Estimates, from a fitted model

Columns: ML-estimated ionization energy IE [electron volts]; ML-estimated thermal conductivity [W/(m K)]
Sn3P4 = 5.11, 5.1
SnH5CN2S3 = 6.03, 1.3
Br2O3 (dibromine trioxide) = 7.67, 2.1
Rb3Ba4Sn3P2Cl11 = 4.64, 0.53
GaSb0.37As0.63 = 5.08, 13
TlAg2F3 = 6.30, 0.45
Ta2O7 = 8.79, 5.2
SnH6CNF3 = 7.38, 1.1
CH6NHfBr3 = 6.50, 1.2
LiHgBrCl2 = 8.06, 0.45
PbCuSeF = 5.12, 0.75
F-43m GaP0.45Sb0.55 = 5.31, 10
MnBr (manganese monobromide) = 5.83, 2.4
Zn1.8Sn0.2N2 = 5.56, 8
K3Bi2Br9 = 6.98, 0.33
Sn2SbBr7 = 6.41, 0.51